Estimates, from a fitted model

Columns: ML-estimated modulus of rigidity [GPa]; ML-estimated modulus of compression [GPa]; ML-estimated formation enthalpy per atom [eV per atom]; ML-estimated melting point [K]
SrMgSi2O6 67 100 -3.3 1700
Sr9Cd38 20 42 -0.23 850
antimony pentafluoride (SbF5) 14 14 -2.3 370
O3Au2Sn6 [Pmmn] 21 63 -0.68 800
GeTe3Pt 19 41 -0.27 1100
ordered TiSi0.5Sn0.5 64 120 -0.60 1700
Cd3Hg2Cl8 9 22 -1.1 630
SnMo5B2 120 250 -0.26 2200